Estimates, from a fitted model

# ML-estimated band gap [eV]; ML-estimated Debye characteristic temperature [kelvin]; ML-estimated melting point [K]; ML-estimated thermal conductivity [W/(m K)]
PbCl₁.₉₆F₀.₀₄: 4.40 147 768 0.57
Mg₀.₀₂Cd₀.₉₈Se: 1.83 182 1456 5.1
TaSnRh: 1.37 310 1896 8.6
Sr₃Ti₂Mo₃Se₃O₂₂: 3.18 344 1167 1.33
double perovskite Ba₂LuTaO₆: 4.56 421 2933 3.75
B₀.₀₁Ga₀.₉₉As: 1.41 345 1428 22.9
KGeAgS₃: 2.55 206 886 0.56
Rb₂GeCl₃Br₃: 2.70 145 687 0.62